Calculated results with some random noise added

formula  symmetry  system  functional  remark  result
4H-silicon carbide  -  Si monovacancy (V_{Si})  approximate HSE06  v_Si can rearrange into a lower defect  charge-state transition level (0/−) referenced to the VBM 0.78 eV
m-hafnia  -  Zr–Sc complex (Zr_{Hf}–Sc_{Hf})  approximate HSE06  -  binding energy Eb (isolated defects minus complex) for (Sc_{Hf}–Zr_{Hf}) (q = -1) formed from Sc_{Hf} (q = -1) + Zr_{Hf} (q = 0) -0.52 eV
theta-aluminum oxide  C2/m  vacancy–F complex (V_{Al}–F_{O})  approximate HSE06  -  charge-state transition level (+/0) referenced to the VBM 0.38 eV
ordered Hf0.5Zr0.5O2  Pc  substitutional F impurity at the O site (F_{O}), chemically ordered alloy  approximate HSE06  -  charge-state transition level (0/−) under the CBM 0.58 eV